Surrogate-model predictions

crystal	method	remark	work of separation [J/m²]
Fm-3m TiN(100) on Im-3m Nb(100)	surrogate r²SCAN+rVV10	-	2.81
orthorhombic RuP$_2$ (101)/orthorhombic CsPbBr$_3$ (010) interface	surrogate r²SCAN+rVV10	-	0.61
tetragonal Mo$_3$B$_2$ (201)/cubic Mo$_3$Ge (110) interface	surrogate r²SCAN+rVV10	-	4.82
P-31m SrSb2O6(11-20) on Pnma YAlO3(110)	surrogate r²SCAN+rVV10	-	2.4
tetragonal W$_5$Si$_3$ (100)/rock-salt CdO (100) interface	surrogate r²SCAN+rVV10	this method failed a lab check: work of separation	2.48
α-V$_2$C (010)/trigonal Li$_2$ZrF$_6$ (10-10) interface	surrogate r²SCAN+rVV10	this method failed a lab check: work of separation	1.34
tetragonal Mo$_3$B$_2$ (110)/cubic HfW$_2$ (110) interface	surrogate r²SCAN+rVV10	-	6.18
rhombohedral PdCoO$_2$ (01-15)/cubic Mo$_3$Si (100) interface	surrogate r²SCAN+rVV10	-	4.14
tetragonal PbF$_4$ (001)/orthorhombic CaSO$_4$ (010) interface	surrogate r²SCAN+rVV10	-	0.27
Pm-3m ScPd3(100) on Fd-3m Ti2C(100)	surrogate r²SCAN+rVV10	-	3.33
P-31m Ta2N(11-2-1) on P63/mmc Hf(10-11)	surrogate r²SCAN+rVV10	-	5.19
Pm-3m LaPb3(110) on R-3m BaSiF6(10-10)	surrogate r²SCAN+rVV10	this method failed a lab check: work of separation	0.6
tetragonal Hf$_2$Ge (211)/marcasite-type NiSb$_2$ (010) interface	surrogate r²SCAN+rVV10	-	2.09
fcc Pt (111)/tetragonal HfH$_2$ (101) interface	surrogate r²SCAN+rVV10	-	4.15
hexagonal TaSi$_2$ (0001)/α-Mg$_3$Sb$_2$ (0001) interface	surrogate r²SCAN+rVV10	this method failed a lab check: work of separation	1.89
C15 MgCu$_2$ (110)/orthorhombic YGe (010) interface	surrogate r²SCAN+rVV10	-	2.45
P4/mbm Mo3B2(201) on F-43m ZnTe(110)	surrogate r²SCAN+rVV10	this method failed a lab check: work of separation	1.63
hexagonal NbN (10-11)/perovskite CaSnO$_3$ (001) interface	surrogate r²SCAN+rVV10	this method failed a lab check: work of separation	3.74
cubic LaPb$_3$ (111)/hexagonal NiAs (10-11) interface	surrogate r²SCAN+rVV10	-	1.87
corundum-type Mg$_4$Nb$_2$O$_9$ (0001)/hexagonal WSe$_2$ (0001) interface	surrogate r²SCAN+rVV10	-	0.47
monoclinic NbAs$_2$ (10-1)/fcc Ni (111) interface	surrogate r²SCAN+rVV10	-	2.79
orthorhombic CrB (010)/bcc Mo (110) interface	surrogate r²SCAN+rVV10	-	5.4
hexagonal Zn (0001)/cubic BeS (110) interface	surrogate r²SCAN+rVV10	this method failed a lab check: work of separation	0.33
P21/c MoO2(010) on R-3m AgScO2(0001)	surrogate r²SCAN+rVV10	this method failed a lab check: work of separation	1.02